Output of a DFT surrogate for real and hypothetical materials

Q: What does ML-r2SCAN+rVV10 give for triclinic Bi6Ca9Rb4Se18S4 (P-1, triclinic)?
A: The bulk modulus B is 33.9 GPa.

Q: What does ML-r²SCAN give for orthorhombic V4Al4Mn3Ta (Pmmm, orthorhombic)?
A: The unscreened plasma frequency is 2.48 eV.

Task: estimate the ML-r2SCAN and HSE06 result for triclinic Cu2K2C4O11 (P-1, triclinic).
Answer: ion-clamped dielectric constant 2.51

Q: What does ML-r²SCAN give for the Si_Pt + Pt_Si antisite pair in cubic PtTiSi (F-43m, cubic) (charge: 0)?
A: The energy required to interchange two atoms on nearby lattice sites is 2.65 eV.

Task: estimate the ML-r²SCAN result for tetragonal Ga3Pt4TaSr2 (P-4m2, tetragonal).
Answer: formation energy from the elements -0.83 eV per atom

Q: What does ML-r²SCAN give for a single silicon impurity atom in hexagonal Ti (P6_3/mmc, hexagonal)?
A: The solution enthalpy referenced to the pure solute element is -1.37 eV.

Task: estimate the ML-r²SCAN result for Fe3W on ZrO2 (remark: a learned potential made the glass).
Answer: unrelaxed work of separation 2.62 J/m2

Q: What does ML-r²SCAN give for crystalline Ni3Ti on amorphous Al2O3 (remark: a learned potential made the glass)?
A: The unrelaxed work of separation is 2.98 J/m2.

Q: What does ML-r²SCAN give for orthorhombic CdLuSrPSe2 (Cmcm, orthorhombic)?
A: The r2SCAN electronic dielectric constant is 7.23.

Q: What does ML-r²SCAN give for paired B-on-Cu and Cu-on-B antisites in Cu$_{2}$B$_{2}$TeS$_{3}$ (C2, no. 5) (charge: 0)?
A: The energy required to interchange two atoms on nearby lattice sites is 2.13 eV.

Q: What does ML-HSE06 give for monoclinic CaS2C2N2 (C2/c, monoclinic)?
A: The ion-clamped dielectric constant is 3.48.

Q: What does ML-r²SCAN give for tetragonal Ir2Fe2TaTiSi2 (P4/mmm, tetragonal)?
A: The unscreened plasma frequency is 2.62 eV.

Task: estimate the ML-r²SCAN result for the Ti impurity in Ta at T = 700 K.
Answer: free energy of solute segregation to grain boundaries -0.40 eV

Q: What does ML-PBEsol give for rhombohedral ordered In1.5Ga1.5Te2S2 (R-3m, rhombohedral)?
A: The elastic shear modulus is 13.7 GPa.

Q: What does ML-r²SCAN give for NaCo4Ca2As2 (P4/mmm)?
A: The elastic shear modulus is 31.8 GPa.

Q: What does ML-r2SCAN+rVV10 with HSE06 band edges give for the YSi2(001) (I4_1/amd)/IrP3(110) (Im-3) contact (remark: this method failed a lab check)?
A: The Schottky barrier Φn is 1.02 eV.

Task: estimate the ML-HSEsol result for monoclinic ordered Al16SbTe7.5S15.5 (Cm, monoclinic).
Answer: predicted band-gap energy 1.81 eV

Q: What does ML-r²SCAN give for Sc4RhLi5 (I-4)?
A: The unscreened plasma frequency is 2.60 eV.

Q: What does ML-r2SCAN+rVV10 give for tetragonal NaBa4Sb4 (P4_2/nmc, tetragonal)?
A: The unscreened plasma frequency is 1.55 eV.

Q: What does ML-HSE06 give for a-Te0.5Ga0.34Se0.16 (remark: a learned potential made the glass)?
A: The predicted Eg (without band tails) is 1.68 eV.

Task: estimate the ML-r²SCAN result for Ba and Ga on each other's sites in BaInGa (C2/m) (charge: 0).
Answer: energy required to interchange two atoms on nearby lattice sites 2.79 eV

Task: estimate the ML-HSE06 + spin-orbit coupling result for a Ga0.5625Al0.4375N/Al0.875In0.125N heterostructure, pseudomorphic on AlN(0001) (remark: this method failed a lab check).
Answer: valence-band edge of the first layer above that of the second layer 0.10 eV

Task: estimate the ML-PBEsol result for orthorhombic Cr2V6Nb3HfB16 (Pmm2, orthorhombic).
Answer: room-temperature resistivity 18.8 μΩ-cm

Task: estimate the ML-r2SCAN+rVV10 result for monolayer α-In2Se3 (octahedral In down) on Mg(10-10).
Answer: unrelaxed work of separation W_sep 2.40 J/m2

Task: estimate the ML-r2SCAN+U result for triclinic U4K3O12 (P1, triclinic).
Answer: formation energy from the elements -3.17 eV per atom

Task: estimate the ML-r2SCAN+rVV10 result for triclinic PaY4Sr3CsO12 (P-1, triclinic) (evaluated at temperature T = 300 K).
Answer: κL (isotopically pure) 3.3 W m-1 K-1

Q: What does ML-r²SCAN give for the (11-26) facet of rhombohedral Ni9Mg2La (R-3m, rhombohedral)?
A: The surface formation energy is 1.82 J/m2.

Task: estimate the ML-r2SCAN+rVV10 result for a-Ta0.91La0.09Ox (remark: a learned potential made the glass).
Answer: elastic modulus (E) 88 GPa

Task: estimate the ML-r2SCAN+rVV10 result for monoclinic CuLuSrTe3 (C2, monoclinic) (remark: without LO-TO splitting).
Answer: highest Γ-point phonon frequency 160 cm-1

Task: estimate the ML-r2SCAN with HSE06's shift result for amorphous Si70Sc30 oxide (remark: a learned potential made the glass; this method failed a lab check).
Answer: predicted Eg (Tauc) 6.18 eV

Task: estimate the ML-r²SCAN result for monoclinic MoSr3O6 (P2_1/c, monoclinic).
Answer: electron band mass 1.18 m0

Q: What does an ML model of a learned potential give for a-Al0.48La0.27Si0.16Ta0.09Ox?
A: The density ρ is 4.47 g cm⁻³.